# Surrogate-model predictions for possibly hypothetical materials (not simulated directly)

crystal & space group & method & energy separation to the next valence band of the same spin [eV] \\
\hline
MgVO$_3$ & Pnma & ML-r2SCAN+U & 0.00 \\
KMoCl$_6$ & Cm & ML-r2SCAN+rVV10 & 0.30 \\